formula, space group, theory, R(550 nm) [%]
TmRh2PdB, "P4/mmm, tetragonal", ML-DFT (r2SCAN), 57.0
YZr2Ga3Au2, Pm, ML-DFT (r2SCAN), 50.3
ordered Hf0.25Zr0.375Ti0.375Co, "I-4, tetragonal", ML-DFT (r2SCAN), 50.5
Mg3CuPd2Rh6, P4mm, ML-DFT (r2SCAN), 66.7
Bi4AlS3, "Cmmm, orthorhombic", ML-DFT (r2SCAN), 50.1
VRuIr, "Cmc21, orthorhombic", ML-DFT (r2SCAN), 66.8
Sr2Zn4Ga6Pt3, "I-42m, tetragonal", ML-DFT (r2SCAN), 58.5
SrLa2Mn2O7, "I4mm, tetragonal", ML-r2SCAN+U, 9.2
Hf3Ir3GaGe2, "P-62m, hexagonal", ML-DFT (r2SCAN), 46.7
Ti6CoSb2, "P-62m, hexagonal", ML-DFT (r2SCAN), 48.7
Sr4IrCu, "C2/c, monoclinic", ML-DFT (r2SCAN), 49.3
TiAl4Ir, "F-43m, cubic", ML-DFT (r2SCAN), 55.2
Mg3Ge2Ga2, "P-1, triclinic", ML-DFT (r2SCAN), 56.9
NaCo4B, P6/mmm, ML-DFT (r2SCAN), 54.9
SrPd9Cu2, "P4/mmm, tetragonal", ML-DFT (r2SCAN), 58.4
Bi4Ag5Zn, "P4/mmm, tetragonal", ML-DFT (r2SCAN), 66.4
Ni2RhO6, "C2/m, monoclinic", ML-r2SCAN+rVV10, 34.7
Sr3Rh2Ir7, "R-3m, rhombohedral", ML-DFT (r2SCAN), 68.6
In2CuAg8Sn, R-3, ML-DFT (r2SCAN), 73.4
La2TaRh3As4, "P-4m2, tetragonal", ML-DFT (r2SCAN), 46.3
Y2Se3Al, "Fmmm, orthorhombic", ML-DFT (r2SCAN), 24.8
Ce2LaN3, Immm, ML-DFT (r2SCAN), 25.6
InY5Rh4, "P4/mmm, tetragonal", ML-DFT (r2SCAN), 42.7
Ta7Cu6, "R-3m, rhombohedral", ML-DFT (r2SCAN), 59.0
Ba21Al40, "P31m, trigonal", ML-DFT (r2SCAN), 55.2
Ca2Ir3Sn, "R-3m, rhombohedral", ML-DFT (r2SCAN), 65.3
Sc7Al7Co4Cu42Pb, "Pm-3m, cubic", ML-DFT (r2SCAN), 58.8
Ca9LaY3Sc3Ni32, "R3m, rhombohedral", ML-DFT (r2SCAN), 57.5
Sc8TiAl4Sn3N4, P4/mmm, ML-DFT (r2SCAN), 47.9
Ta2FeCoRh2Ge2, P-4m2, ML-DFT (r2SCAN), 48.7
Mo4Rh5Zn, "P4/mmm, tetragonal", ML-DFT (r2SCAN), 65.6
Sc2CuBi2, P63/mmc, ML-DFT (r2SCAN), 48.4